Surrogate-model predictions for known or invented materials (not simulated directly)

ML-r2SCAN predicts that Y₅Si₆Te₂ [No. 212] has a modulus of elasticity of 110 GPa.
ML-r2SCAN+rVV10 gives Bi₂Pd₄Zn₃ [No. 12] a single-crystal elastic constant C13 of 81 GPa.
ML-r2SCAN predicts that CuPt₈Sr₃ [No. 160] has a free-carrier plasma energy without interband screening of 4.16 eV.
ML-r2SCAN gives CuMgLaP₂ [No. 156] a max. phonon frequency of 386 cm-1.